ML estimates for materials that may not exist:

We ran ML-r2SCAN with HSE06's shift on amorphous (B2O3)0.481(MgO)0.519 (remark: a learned potential made the glass; this method failed a lab check) and found that its estimated E_Tauc is 6.8 eV.
When amorphous Ge33Se46Te21 is calculated with ML-r2SCAN with HSE06's shift (remark: a learned potential made the glass; this method failed a lab check), the estimated E_Tauc is 1.0 eV.
We ran ML-r2SCAN with HSE06's shift on amorphous (HfO2)0.838(Bi2O3)0.067(Ta2O5)0.05(MgO)0.045 (remark: a learned potential made the glass; this method failed a lab check) and found that its estimated E_Tauc is 4.5 eV.
When amorphous (B2O3)0.471(WO3)0.412(PbO)0.118 is calculated with ML-r2SCAN with HSE06's shift (remark: a learned potential made the glass; this method failed a lab check), the estimated E_Tauc is 4.4 eV.
We ran ML-r2SCAN with HSE06's shift on amorphous Sn8Ge43Te49 (remark: a learned potential made the glass; this method failed a lab check) and found that its estimated E_Tauc is 0.3 eV.
We ran ML-r2SCAN with HSE06's shift on amorphous (La2O3)0.287(HfO2)0.529(Ta2O5)0.184 (remark: a learned potential made the glass; this method failed a lab check) and found that its estimated E_Tauc is 5.2 eV.
When amorphous La0.55Mg0.23Zn0.22O0.535N0.494 is calculated with ML-r2SCAN with HSE06's shift (remark: a learned potential made the glass; this method failed a lab check), the estimated E_Tauc is 2.7 eV.
We ran ML-r2SCAN with HSE06's shift on amorphous (HfO2)0.677(GeO2)0.148(SiO2)0.116(Ta2O5)0.058 (remark: a learned potential made the glass; this method failed a lab check) and found that its estimated E_Tauc is 5.2 eV.
When amorphous (SiO2)0.639(Al2O3)0.184(B2O3)0.177 is calculated with ML-r2SCAN with HSE06's shift (remark: a learned potential made the glass; this method failed a lab check), the estimated E_Tauc is 7.0 eV.
When amorphous Si0.61Ba0.36Sr0.03O1.402N0.139 is calculated with ML-r2SCAN with HSE06's shift (remark: a learned potential made the glass; this method failed a lab check), the estimated E_Tauc is 5.4 eV.
We ran ML-r2SCAN with HSE06's shift on amorphous (SnO2)0.511(ZnO)0.223(WO3)0.202(Al2O3)0.064 (remark: a learned potential made the glass; this method failed a lab check) and found that its estimated E_Tauc is 3.5 eV.
When amorphous Ge39Bi34Na27 oxide is calculated with ML-r2SCAN with HSE06's shift (remark: a learned potential made the glass; this method failed a lab check), the estimated E_Tauc is 3.8 eV.